Machine-learning estimates, not calculations

Q: What does ML-predicted HSE06 give for a pair made of a Hf vacancy defect and an O self-interstitial in monoclinic hafnium(IV) oxide [P2₁/c]?
A: The binding energy of the complex (isolated defects minus complex) for Vac_Hf′′′′ + Oᵢ× → (Vac_Hf-Oᵢ)′′′′ is 1.27 eV.

Q: What does ML-HSE06 give for a pair made of F replacing C and Mo replacing C in 4H-carborundum [P6₃mc] (remark: shallow levels aren't counted)?
A: The charge-state transition level (1+/2+) referenced to the VBM is 1.72 eV.

Task: estimate the estimated HSE06 result for Mg on Ga's site next to interstitial Mn in wurtzite GaN [P63mc].
Answer: binding energy of the complex (isolated defects minus complex) for Mg_Ga′ + Mnᵢ•• → (Mg_Ga-Mnᵢ)• 1.47 eV

Task: estimate the ML-HSE06 result for a pair made of substitutional Se and Fe at an interstitial site in diamond cubic elemental silicon.
Answer: binding energy of the complex (isolated defects minus complex) for EF at midgap 0.26 eV

Q: What does ML-estimated HSE06 give for a pair made of antisite Ga on the Zn sublattice and a Zn self-interstitial in indium gallium zinc oxide [P2/m] (an ordered alloy)?
A: The binding energy of the complex (isolated defects minus complex) for EF at midgap is -0.95 eV.

Task: estimate the ML-HSE06 result for a pair made of Mg replacing Al and Cr at an interstitial site in rhombohedral lanthanum aluminium oxide (remark: shallow levels aren't counted).
Answer: charge-state transition level (1+/2+) referenced to the VBM 2.04 eV

Task: estimate the surrogate HSE06 result for a pair made of Br replacing N and Ca replacing B in h-boron nitride [P6₃/mmc] (remark: shallow levels aren't counted).
Answer: charge-state transition level (1+/2+) referenced to the VBM 0.43 eV

Q: What does ML-estimated HSE06 give for a pair made of Se replacing O and a Hf vacancy defect in hafnium(IV) silicate [I4₁/amd] (remark: shallow levels aren't counted)?
A: The charge-state transition level (0/2+) referenced to the VBM is 1.9 eV.

Q: What does estimated HSE06 give for a pair made of Lu replacing Si and a Si vacancy defect in α-quartz silicon(IV) oxide?
A: The binding energy of the complex (isolated defects minus complex) for Lu_Si′ + Vac_Si′′ → (Lu_Si-Vac_Si)′′′ is 1.05 eV.

Q: What does ML-HSE06 give for a pair made of Si replacing Ga and Te replacing As in cubic gallium monoarsenide?
A: The binding energy of the complex (isolated defects minus complex) for Si_Ga• + Te_As• → (Si_Ga-Te_As)•• is -0.51 eV.

Q: What does ML-predicted r2SCAN give for Coᵢ diffusion in rutile germanium(IV) oxide (+3 charge state)?
A: The migration barrier is 1.48 eV.

Q: What does surrogate HSE06 give for an aluminum divacancy in theta-aluminum(III) oxide?
A: The binding energy of the complex (isolated defects minus complex) for neutral pair from neutral constituents is 1.12 eV.